# Predictions of a model fitted to DFT for possibly hypothetical materials (not calculations)

When Nb on Zr's site in La4Zr3O12 (P1) is calculated with ML-HSE06 (remark: further charges may be stable), the acceptor level (0/-1) above E<sub>v</sub> is 4.6 eV.

We ran ML-DD-RSH-CAM on Ga-site Co (Co<sub>Ga</sub>) in monoclinic GaAlO<sub>3</sub> (C2/m) (remark: further charges may be stable) and found that its acceptor level (0/-1) above E<sub>v</sub> is 3.5 eV.

When W-site vanadium in hexagonal W<sub>3</sub>Te<sub>2</sub>Se<sub>4</sub> (P-6m2) is calculated with ML-r2SCAN+rVV10 with HSE06 band edges (remark: further charges may be stable), the acceptor level (0/-1) above E<sub>v</sub> is 0.2 eV.

We ran ML-DD-RSH-CAM on Ga on Sn's site in Ge3SnO8 (P3221) (remark: further charges may be stable) and found that its acceptor level (0/-1) above E<sub>v</sub> is 3.2 eV.

We ran ML-r2SCAN with HSE06 band edges on a H interstitial defect (H<sub>i</sub>) in triclinic Sr<sub>3</sub>Ta<sub>2</sub>O<sub>2</sub>(PO<sub>4</sub>)<sub>4</sub> (P-1) (remark: further charges may be stable) and found that its acceptor level (0/-1) above E<sub>v</sub> is 4.8 eV.

When a Cd antisite on the Sc site (Cd<sub>Sc</sub>) in monoclinic Tl<sub>2</sub>CuCdScTe<sub>4</sub> (C2/m) is calculated with ML-HSE06 (remark: further charges may be stable), the acceptor level (0/-1) above E<sub>v</sub> is 0.0 eV.

When O-site N (N<sub>O</sub>) in monoclinic V<sub>2</sub>WO<sub>8</sub> (Cm) is calculated with ML-HSE06 (remark: further charges may be stable), the acceptor level (0/-1) above E<sub>v</sub> is 1.7 eV.

When a Sn vacancy (V<sub>Sn</sub>) in triclinic La<sub>9</sub>Sn<sub>3</sub>WAu<sub>3</sub>S<sub>23</sub> (P-1) is calculated with ML-HSE06 (remark: further charges may be stable), the acceptor level (0/-1) above E<sub>v</sub> is 0.6 eV.

When Cl on S's site in CsRbHgS2 (Pm) is calculated with ML-r2SCAN+rVV10 with HSE06 band edges (remark: further charges may be stable), the acceptor level (0/-1) above E<sub>v</sub> is 2.1 eV.

We ran ML-DD-RSH-CAM on a Se vacancy (V<sub>Se</sub>) in orthorhombic Cu<sub>2</sub>SiSe<sub>3</sub> (Cmc2<sub>1</sub>) (remark: further charges may be stable) and found that its acceptor level (0/-1) above E<sub>v</sub> is 1.3 eV.

We ran ML-r2SCAN+rVV10 with HSE06 band edges on In-site Mg (Mg<sub>In</sub>) in monoclinic AgInTeSe (Cc) (remark: further charges may be stable) and found that its acceptor level (0/-1) above E<sub>v</sub> is 0.0 eV.

We ran ML-DD-RSH-CAM on a Ge self-interstitial (Ge<sub>i</sub>) in orthorhombic hafnium germanate (P2<sub>1</sub>2<sub>1</sub>2<sub>1</sub>) (remark: further charges may be stable) and found that its acceptor level (0/-1) above E<sub>v</sub> is 5.8 eV.

We ran ML-r2SCAN with HSE06 band edges on an Al antisite on the As site (Al<sub>As</sub>) in cubic aluminium arsenide (F-43m) (remark: further charges may be stable) and found that its acceptor level (0/-1) above E<sub>v</sub> is 1.0 eV.

When Nb-site W (W<sub>Nb</sub>) in orthorhombic potassium triniobate (Cmcm) is calculated with ML-r2SCAN with HSE06 band edges (remark: further charges may be stable), the acceptor level (0/-1) above E<sub>v</sub> is 4.1 eV.

When Ag vacancy in AgGaTeS (Cc) is calculated with ML-HSE06 (remark: further charges may be stable), the acceptor level (0/-1) above E<sub>v</sub> is 0.0 eV.

We ran ML-r2SCAN with HSE06 band edges on H vacancy in RbH2PO4 (Fdd2) (remark: further charges may be stable) and found that its acceptor level (0/-1) above E<sub>v</sub> is 2.3 eV.

When a Zn antisite on the As site (Zn<sub>As</sub>) in tetragonal zinc silicon diarsenide (I-42d) is calculated with ML-DD-RSH-CAM (remark: further charges may be stable), the acceptor level (0/-1) above E<sub>v</sub> is 1.0 eV.

When Fe on Ga's site in GaAlN2 (I-42d) is calculated with ML-HSE06 (remark: further charges may be stable), the acceptor level (0/-1) above E<sub>v</sub> is 3.2 eV.

When Sr-site Li (Li<sub>Sr</sub>) in orthorhombic SrAg<sub>2</sub>SnS<sub>4</sub> (I222) is calculated with ML-r2SCAN with HSE06 band edges (remark: further charges may be stable), the acceptor level (0/-1) above E<sub>v</sub> is 0.0 eV.

When Pb on Bi's site in La3Au3Bi4 (I-43d) is calculated with ML-HSE06 (remark: further charges may be stable), the acceptor level (0/-1) above E<sub>v</sub> is 0.0 eV.

We ran ML-r2SCAN+rVV10 with HSE06 band edges on a S vacancy in ordered CuBTe0.5Se0.5S (C2) (remark: further charges may be stable) and found that its acceptor level (0/-1) above E<sub>v</sub> is 1.1 eV.

When O-site N (N<sub>O</sub>) in monoclinic stannic selenite (P2<sub>1</sub>/c) is calculated with ML-r2SCAN with HSE06 band edges (remark: further charges may be stable), the acceptor level (0/-1) above E<sub>v</sub> is 2.3 eV.

When Ge-site Au (Au<sub>Ge</sub>) in monoclinic Ga<sub>4</sub>GeO<sub>8</sub> (C2/m) is calculated with ML-HSE06 (remark: further charges may be stable), the acceptor level (0/-1) above E<sub>v</sub> is 2.2 eV.

We ran ML-HSE06 on Se-site F (F<sub>Se</sub>) in orthorhombic CsAsSe<sub>2</sub> (Pbca) (remark: further charges may be stable) and found that its acceptor level (0/-1) above E<sub>v</sub> is 1.2 eV.

We ran ML-r2SCAN with HSE06 band edges on a F vacancy (V<sub>F</sub>) in hexagonal Sr<sub>2</sub>Y(CO<sub>3</sub>)<sub>2</sub>F<sub>3</sub> (P6<sub>3</sub>/m) (remark: further charges may be stable) and found that its acceptor level (0/-1) above E<sub>v</sub> is 6.4 eV.

We ran ML-DD-RSH-CAM on Mn on Sn's site in ZnSnSbAs (Cc) (remark: further charges may be stable) and found that its acceptor level (0/-1) above E<sub>v</sub> is 0.1 eV.

When Ge-site Al (Al<sub>Ge</sub>) in chalcopyrite MgGeSb<sub>2</sub> is calculated with ML-r2SCAN+rVV10 with HSE06 band edges (remark: further charges may be stable), the acceptor level (0/-1) above E<sub>v</sub> is 0.0 eV.

We ran ML-HSE06 on S on Lu's site in Lu2SnS4 (P41212) (remark: further charges may be stable) and found that its acceptor level (0/-1) above E<sub>v</sub> is 0.4 eV.

When V_Cl in Li3AlCl6 (Pna21) is calculated with ML-HSE06 (remark: further charges may be stable), the acceptor level (0/-1) above E<sub>v</sub> is 5.2 eV.

When Ca-site Zn (Zn<sub>Ca</sub>) in orthorhombic calcium metagermanate (Pnma) is calculated with ML-r2SCAN with HSE06 band edges (remark: further charges may be stable), the acceptor level (0/-1) above E<sub>v</sub> is 4.4 eV.

When N-site Mg (Mg<sub>N</sub>) in alpha-trigermanium tetranitride is calculated with ML-HSE06 (remark: further charges may be stable), the acceptor level (0/-1) above E<sub>v</sub> is 2.7 eV.

We ran ML-r2SCAN with HSE06 band edges on V on Co's site in CoAsO4 (P3121) (remark: further charges may be stable) and found that its acceptor level (0/-1) above E<sub>v</sub> is 3.6 eV.